Approximate values from a learned model for materials that may not exist.

Q: What does ML-r2SCAN give for SnZn2 [Imma]?
A: The c_v at 298 K is 0.289 J/(g K).

Task: estimate the ML-r2SCAN result for SrZn3TeH4O5 [P21/c].
Answer: c_v at 298 K 0.498 J/(g K)

Task: estimate the ML-r2SCAN result for HfP2 [No. 62].
Answer: c_v at 298 K 0.274 J/(g K)

Task: estimate the ML-r²SCAN+U result for Mn2VZn2SnO8 [P1].
Answer: c_v at 298 K 0.511 J/(g K)

Task: estimate the ML-r2SCAN result for Li2UO4 [No. 55].
Answer: c_v at 298 K 0.437 J/(g K)

Task: estimate the ML-r²SCAN+U result for VMoO2 [No. 7].
Answer: c_v at 298 K 0.440 J/(g K)

Q: What does ML-r²SCAN+rVV10 give for CdAl4S7 [No. 31]?
A: The c_v at 298 K is 0.564 J/(g K).

Q: What does ML-r²SCAN+rVV10 give for AgCu(SO4)(OH) [No. 11]?
A: The c_v at 298 K is 0.518 J/(g K).

Q: What does ML-r2SCAN give for SrAu3Ga [No. 107]?
A: The c_v at 298 K is 0.163 J/(g K).

Task: estimate the ML-r2SCAN result for V23C6 [No. 225].
Answer: c_v at 298 K 0.479 J/(g K)

Q: What does ML-r²SCAN+U give for YBiO3 [No. 62]?
A: The c_v at 298 K is 0.304 J/(g K).

Q: What does ML-r2SCAN give for Sr2RhSnO6 [P21/c]?
A: The c_v at 298 K is 0.414 J/(g K).

Q: What does ML-r2SCAN give for MnCr17Ga3Ge [No. 11]?
A: The c_v at 298 K is 0.407 J/(g K).

Task: estimate the ML-r²SCAN+rVV10 result for Sr3SnS4 [No. 22].
Answer: c_v at 298 K 0.371 J/(g K)

Task: estimate the ML-r²SCAN+U result for CoMnWO6 [P42nm].
Answer: c_v at 298 K 0.415 J/(g K)

Task: estimate the ML-r²SCAN+U result for K2LiFeF6 [No. 225].
Answer: c_v at 298 K 0.869 J/(g K)

Task: estimate the ML-r2SCAN result for β-CuSe.
Answer: c_v at 298 K 0.335 J/(g K)

Q: What does ML-r²SCAN+rVV10 give for ordered Mg0.5Zn0.5Te [No. 31]?
A: The c_v at 298 K is 0.274 J/(g K).

Task: estimate the ML-r²SCAN+U result for CaSnVO5 [No. 15].
Answer: c_v at 298 K 0.527 J/(g K)

Task: estimate the ML-r2SCAN result for ordered KAl0.6In0.4S2 [No. 167].
Answer: c_v at 298 K 0.548 J/(g K)

Task: estimate the ML-r²SCAN+U result for RaCa3Hf4O12 [No. 1].
Answer: c_v at 298 K 0.328 J/(g K)

Task: estimate the ML-r2SCAN result for BaCu4Ni3F16 [No. 15].
Answer: c_v at 298 K 0.589 J/(g K)

Task: estimate the ML-r²SCAN+rVV10 result for AlSe2 [No. 1].
Answer: c_v at 298 K 0.367 J/(g K)

Q: What does ML-r²SCAN+rVV10 give for Ge8O7Te [No. 2]?
A: The c_v at 298 K is 0.405 J/(g K).